Machine-learning estimates, not calculations

surrogate r²SCAN+rVV10 predicts that Pm-3m LuMg(110) on Fm-3m TiN(100) has a W_sep of 2.11 J/m².

surrogate r²SCAN+rVV10 gives Fm-3m DyH2(111) on Pm-3m TbHg(111) a W_sep of 1.63 J/m².

surrogate r²SCAN+rVV10 predicts that the Ca(001)/Sr-terminated SrZrO₃(101) interface (remark: this method failed a lab check: a work of adhesion's change between two substrates) has a W_sep of 0.63 J/m².

surrogate r²SCAN+rVV10 gives the Al₃Sc(111)/TaSi₂(101̄1) interface (remark: this method has passed no lab check, and failed one on pairs that react) a W_sep of 2.81 J/m².

surrogate r²SCAN+rVV10 gives a TiTc(111)/WO₃(001) stack (remark: this method failed a lab check: work of separation) a W_sep of 3.03 J/m².

surrogate r²SCAN+rVV10 predicts that a TaIr₃(111)/GaGeTe(0001) stack (remark: this method failed a lab check: work of separation) has a W_sep of 1.11 J/m².

surrogate r²SCAN+rVV10 gives a Ru₇B₃(0001)/NbSb₂(101̄) stack a W_sep of 2.87 J/m².

surrogate r²SCAN+rVV10 predicts that a Nb₃Au(100)/Pd₄Se(001) stack has a W_sep of 4.92 J/m².

surrogate r²SCAN+rVV10 predicts that P63/mmc Ti(0001) on P213 PdGa(100) has a W_sep of 3.62 J/m².

surrogate r²SCAN+rVV10 gives a FeCo(110)/monoclinic Ga₂O₃(100) stack (remark: this method failed a lab check: work of separation) a W_sep of 1.23 J/m².

surrogate r²SCAN+rVV10 predicts that I4/m Nb4N5(100) on P6/mmm CoSn(10-10) has a W_sep of 2.04 J/m².

surrogate r²SCAN+rVV10 predicts that I4/mmm Pt2Si(112) on Cmcm CrB(111) has a W_sep of 3.17 J/m².

surrogate r²SCAN+rVV10 predicts that a MoC(101̄0)/MgB₉N(0001) stack (remark: this method failed a lab check: work of separation) has a W_sep of 4.6 J/m².

surrogate r²SCAN+rVV10 gives a Ta₅Ge₃(110)/W₅Si₃(110) stack a W_sep of 5.28 J/m².

surrogate r²SCAN+rVV10 predicts that a ZrN(100)/Ir₂P(100) stack has a W_sep of 3.94 J/m².

surrogate r²SCAN+rVV10 predicts that a NbAs(103)/ZrN(100) stack has a W_sep of 1.78 J/m².

surrogate r²SCAN+rVV10 predicts that P63/mmc Sc2O2S(0001) on P-4m2 CdZnTe2(112) [zincblende (110)] has a W_sep of 0.29 J/m².

surrogate r²SCAN+rVV10 predicts that a Pd(110)/ZnF₂(110) stack (remark: this method failed a lab check: work of separation) has a W_sep of 0.8 J/m².

surrogate r²SCAN+rVV10 predicts that a cubic GeTe(110)/PtP₂(100) stack has a W_sep of 0.93 J/m².

surrogate r²SCAN+rVV10 gives a ZrC(100)/ZrTe(101̄0) stack a W_sep of 0.56 J/m².

surrogate r²SCAN+rVV10 predicts that a LaGa₂(101̄2)/ScPd₃(100) stack has a W_sep of 2.87 J/m².

surrogate r²SCAN+rVV10 predicts that the Ce(001)/WB(110) interface (remark: this method has passed no lab check, and failed one on pairs that react) has a W_sep of 3.38 J/m².

surrogate r²SCAN+rVV10 predicts that a V(110)/Sr₂SnS₄(100) stack (remark: this method failed a lab check: work of separation) has a W_sep of 2.1 J/m².

surrogate r²SCAN+rVV10 gives a Ta₅Ge₃(101)/AuZn(110) stack a W_sep of 2.6 J/m².

surrogate r²SCAN+rVV10 gives a BaMoO₃(100)/ScS(100) stack a W_sep of 2.27 J/m².

surrogate r²SCAN+rVV10 gives a RuB₂(110)/Pt₂Si(112) stack a W_sep of 3.35 J/m².

surrogate r²SCAN+rVV10 gives an Au(111)/ThN(100) stack a W_sep of 2.65 J/m².

surrogate r²SCAN+rVV10 gives the Au(001)/Mo₅Si₃(101) interface (remark: this method has passed no lab check, and failed one on pairs that react) a W_sep of 2.92 J/m².

surrogate r²SCAN+rVV10 gives the Au(111)/YB₂(101̄1) interface (remark: this method has passed no lab check, and failed one on pairs that react) a W_sep of 2.62 J/m².

surrogate r²SCAN+rVV10 predicts that the CuAu(101)/Ti-terminated Ti₂GaC(0001) interface (remark: this method has passed no lab check, and failed one on pairs that react) has a W_sep of 4.08 J/m².

surrogate r²SCAN+rVV10 predicts that Fm-3m Al(100) on Fm-3m Ca(111) has a W_sep of 1.69 J/m².

surrogate r²SCAN+rVV10 predicts that a MoC(101̄0)/PtAl(110) stack has a W_sep of 3.09 J/m².